Machine-learning estimates, not calculations

According to surrogate r2SCAN+rVV10, a Sc₂C(0001)/CdCl₂(0001) stack (remark: this method failed a lab check: work of separation) has a work of separation (WoS) of 2.42 J m⁻².

According to surrogate r2SCAN+rVV10, P63mc GaN(11-20) on C2/m Al2O3(100) has a work of separation (WoS) of 0.41 J m⁻².

According to surrogate r2SCAN+rVV10, I41/amd YSi2(001) on Pnma LaScO3(001) (remark: this method failed a lab check: work of separation) has a work of separation (WoS) of 1.29 J m⁻².

According to surrogate r2SCAN+rVV10, Fm-3m TaN(100) on Fm-3m RbBr(100) (remark: this method failed a lab check: work of separation) has a work of separation (WoS) of 0.36 J m⁻².

At the surrogate r2SCAN+rVV10 level, a FeAl₃Si₂(001)/Rh(100) stack shows a work of separation (WoS) of 5.43 J m⁻².

According to surrogate r2SCAN+rVV10, a Ni(110)/LaCu₂(101̄1) stack has a work of separation (WoS) of 3.39 J m⁻².

At the surrogate r2SCAN+rVV10 level, a MgV₂O₆(001)/GaS(0001) stack shows a work of separation (WoS) of 0.22 J m⁻².

According to surrogate r2SCAN+rVV10, a Fe(110)/BAs(110) stack (remark: this method failed a lab check: work of separation) has a work of separation (WoS) of 2.98 J m⁻².

According to surrogate r2SCAN+rVV10, a SrTl(110)/Ba₂NF(011̄2) stack (remark: this method failed a lab check: work of separation) has a work of separation (WoS) of 0.37 J m⁻².

At the surrogate r2SCAN+rVV10 level, a Rb₂PtCl₆(111)/NiCl₂(0001) stack shows a work of separation (WoS) of 0.22 J m⁻².

According to surrogate r2SCAN+rVV10, Cu(111) bonded to BeO(101̄0) (wurtzite structure) (remark: this method failed a lab check: a work of adhesion's change between two substrates) has an interfacial cleavage energy of 0.67 J m⁻².

At the surrogate r2SCAN+rVV10 level, a TiB₂(0001)/CoSn₂(100) stack shows a work of separation (WoS) of 3.08 J m⁻².

At the surrogate r2SCAN+rVV10 level, a Ba₂ZrO₄(110)/RbTmO₂(0001) stack shows a work of separation (WoS) of 0.23 J m⁻².

According to surrogate r2SCAN+rVV10, Fd-3m ZrW2(110) on P63/mmc Mg(10-10) has a work of separation (WoS) of 2.84 J m⁻².

At the surrogate r2SCAN+rVV10 level, P213 CoSi(111) on P21/m V2O5(001) (remark: this method failed a lab check: work of separation) shows a work of separation (WoS) of 1.71 J m⁻².

At the surrogate r2SCAN+rVV10 level, a LaCuO₂(112̄0)/Ge(110) stack shows a work of separation (WoS) of 0.89 J m⁻².

According to surrogate r2SCAN+rVV10, Pnma Sr2Sn(001) on I-42d AgAlSe2(110) has a work of separation (WoS) of 1.02 J m⁻².

At the surrogate r2SCAN+rVV10 level, Fm-3m Co2FeAl(111) on Cmcm ZrTe5(010) shows a work of separation (WoS) of 1.79 J m⁻².

According to surrogate r2SCAN+rVV10, Pnma ScAlO3(110) on P63mc AlN(10-10) has a work of separation (WoS) of 2.5 J m⁻².

At the surrogate r2SCAN+rVV10 level, a CoGa(110)/VFeSb(100) stack (remark: this method failed a lab check: work of separation) shows a work of separation (WoS) of 2.35 J m⁻².

According to surrogate r2SCAN+rVV10, a Cu₂SnTe₃(010)/MgRh₂O₄(110) stack (remark: this method failed a lab check: work of separation) has a work of separation (WoS) of 1.64 J m⁻².

According to surrogate r2SCAN+rVV10, Pt(111) bonded to Y₂SiO₅(1̄11) (X2 oxyorthosilicate structure) (remark: this method failed a lab check: a work of adhesion's change between two substrates) has an interfacial cleavage energy of 1.23 J m⁻².

At the surrogate r2SCAN+rVV10 level, Cu(001) bonded to TiSi(110) (FeB structure) (remark: this method has passed no lab check, and failed one on pairs that react) shows an interfacial cleavage energy of 2.95 J m⁻².

According to surrogate r2SCAN+rVV10, Pm-3n Mo3Ge(100) on P-6m2 MoP(10-10) has a work of separation (WoS) of 3.62 J m⁻².